According to ML-HSE06 hybrid DFT, the (1 0 1) facet of Rb₃InOS₂ (C2/m) (from the bulk band edges) has a valence band maximum below the vacuum level of 4.34 eV.

At the ML-r²SCAN+rVV10 level, the (1 3 1) facet of Sr₅Sb₄ (Cmce) (from the bulk band edges) shows a valence band maximum below the vacuum level of 3.50 eV.

At the ML-r²SCAN+rVV10 level, the (001) surface of Cs3Au2Cl11 (P21/c) (from the bulk band edges) shows a valence band maximum below the vacuum level of 6.95 eV.

At the ML-HSE06 hybrid DFT level, the (1 0 0) facet of KLiGdNbO₅ (P4/nmm) (from the bulk band edges) shows a valence band maximum below the vacuum level of 5.07 eV.

According to ML-HSE06 hybrid DFT, the (103) surface of Fr2MnCl4 (P-4) (from the bulk band edges) has a valence band maximum below the vacuum level of 6.79 eV.

According to ML-r²SCAN+rVV10, the (1 0 0) facet of Mg₂HgCdS₄ (I-42m) (from the bulk band edges) has a valence band maximum below the vacuum level of 6.58 eV.

According to ML-HSE06 hybrid DFT, the (010) surface of Be2ZnS3 (Imm2) (from the bulk band edges) has a valence band maximum below the vacuum level of 6.81 eV.

According to ML-HSE06 hybrid DFT, the (101) surface of Ca(HF2)2 (Fddd) (from the bulk band edges) has a valence band maximum below the vacuum level of 10.46 eV.

At the ML-HSE06 hybrid DFT level, the (10-14) surface of Mg2Mn2Ta2O9 (P-3m1) (from the bulk band edges) shows a valence band maximum below the vacuum level of 6.63 eV.

According to ML-r²SCAN+rVV10, the (1 0 1) facet of BaAg₂TiSe₃S (P1) (from the bulk band edges) has a valence band maximum below the vacuum level of 4.57 eV.

According to ML-r2SCAN meta-GGA, the (01-12) surface of Ba3RaNb2O9 (P-3m1) (from the bulk band edges) has a valence band maximum below the vacuum level of 5.11 eV.

According to ML-r²SCAN+rVV10, the (0 1 1) facet of CsBaAsS₄ (Pnma) (from the bulk band edges) has a valence band maximum below the vacuum level of 4.90 eV.

At the ML-HSE06 hybrid DFT level, the (10-11) facet of Ba₆YGa(BO₃)₆ (R-3) (from the bulk band edges) shows a valence band maximum below the vacuum level of 6.66 eV.

At the ML-r2SCAN meta-GGA level, the (10-11) facet of molybdenum(VI) oxide (MoO₃) (R-3c) (from the bulk band edges) shows a valence band maximum below the vacuum level of 8.65 eV.

At the ML-r²SCAN+rVV10 level, the (1 -1 1) facet of CuSbSO (P-1) (from the bulk band edges) shows a valence band maximum below the vacuum level of 4.82 eV.

At the ML-r²SCAN+rVV10 level, the (1 0 1) facet of Cu₂(OH)₃F (P2₁/m) (from the bulk band edges) shows a valence band maximum below the vacuum level of 5.72 eV.